Estimates, from a fitted model

Sample: RbAg2I3. Known ML-estimated thermal conductivity: 0.217 W/(m K). Sample: Li$_{0.85}$Cu$_{0.15}$GaTe$_{2}$. Known ML-estimated energy gap: 1.7 eV. Sample: Cs$_{4}$Gd$_{4}$Na$_{6}$Pd$_{3}$Se$_{14}$. Known ML-estimated mean atomic volume: 28.5 Å³. Sample: P-62m NdCdF. Known ML-estimated c-axis lattice constant: 7.42 ångströms. Sample: F$_{5}$LaNi. Known ML-estimated static dielectric constant: 7.8. Sample: VH3CuO5. Known ML-estimated static dielectric constant: 6.8. Sample: H6SiO4(SeO4). Known ML-estimated static dielectric constant: 6.1. Sample: C$_{2}$Co$_{4}$O$_{12}$Sr$_{3}$. Known ML-estimated thermal conductivity: 2.28 W/(m K). Sample: Ag3SnB7. Known ML-estimated thermal conductivity: 9.4 W/(m K). Sample: TaPdSn. Known ML-estimated Debye characteristic temperature: 140 K. Sample: W3Ga. Known ML-estimated bulk modulus: 222 GPa. Sample: Sr$_{5}$V$_{1.5}$P$_{1.5}$ClO$_{12}$. Known ML-estimated mean atomic volume: 14.92 Å³. Sample: Ta0.58Nb0.42BO4 [I41/amd]. Known ML-estimated refractive index: 2.27. Sample: Zn0.31Mg0.69WO4. Known ML-estimated energy gap: 4.0 eV. Sample: In1.9Bi5.96Y0.04Se6. Known ML-estimated energy gap: 0.25 eV. Sample: CsS$_{2}$Y. Known ML-estimated highest phonon frequency: 257 cm⁻¹.